Estimated by a model fitted to DFT

## m-HfO2, O-site vacancy next to a Hf antisite on the O site
surrogate hybrid DFT (HSE06) results
remark: shallow levels aren't counted
E(+/0) - E_VBM: 4.23 eV

## m-ZrO2, O-site vacancy next to Te at the O position
estimated hybrid DFT (HSE06) results
remark: shallow levels aren't counted
E(6+/4+) - E_VBM: 0.64 eV

## 3C-SiC (F-43m), Ag on C's site next to a vacancy of C
surrogate hybrid DFT (HSE06) results
remark: shallow levels aren't counted
E(0/-) - E_VBM: 1.47 eV

## quartz (SiO2) (P3221), interstitial vanadium atom next to Sr at the Si position
surrogate hybrid DFT (HSE06) results
remark: shallow levels aren't counted
E(-/2-) - E_VBM: 7.59 eV

## hexagonal La2O3 (P-3m1), interstitial Cr atom next to Fe at the La position
ML-hybrid DFT (HSE06) results
remark: shallow levels aren't counted
E(2+/+) - E_VBM: 2.25 eV

## diamond cubic Si (Fd-3m), interstitial Li next to interstitial Si
ML-hybrid DFT (HSE06) results
remark: shallow levels aren't counted
E(+/0) - E_VBM: 0.6 eV

## wurtzite GaN (P63mc), Ta on Ga's site next to a vacancy of Ga
ML-hybrid DFT (HSE06) results
remark: shallow levels aren't counted
E(2+/+) - E_VBM: 0.34 eV

## HfZrO4 (Pc), Hf-site vacancy next to N at the O position, ordered alloy phase
ML-estimated hybrid DFT (HSE06) results
remark: shallow levels aren't counted
E(3-/5-) - E_VBM: 3.03 eV